Estimates, from a fitted model

Columns: ML-estimated bandgap [electron volts]; ML-estimated room-temperature thermal conductivity [W/mK]; ML-estimated Debye temperature [K]; ML-estimated point of fusion [K]
Cs2SnBr3.81Cl2.19 (space group Fm-3m) = 3.47 0.56 120 788
In2Mo0.5W2.5O12 = 4.01 2.7 270 1260
Ge0.72Sn0.28Sb4Te7 (space group P-3m1, no. 164) = 0.37 0.73 170 803
Sn2TeO5 = 3.00 3.2 320 1371
Cs2Cd0.1Hg5.9S7 = 1.62 0.49 150 954
K4MgP2 = 1.40 1.5 230 993
FeGa2.82Al0.18 = 0.40 4.7 400 1027
MgBeSn2P4 = 1.79 6.4 390 1212
CdO10Sm2Ti3 = 3.23 1.4 480 1788
K4Cu3I10 = 1.77 0.45 120 622
KP(AgO2)2 = 3.16 1.2 250 1117
RbLaSiO4 (space group P21/c) = 6.65 1.8 380 1703
GdPrS3 = 2.12 1.3 280 1885
Pr0.05Nd1.95O3 = 4.77 2.6 360 2394
EuErCuO3 = 2.04 2.7 310 1808
Li2Al3SiAg3Se9 = 2.72 0.46 220 1092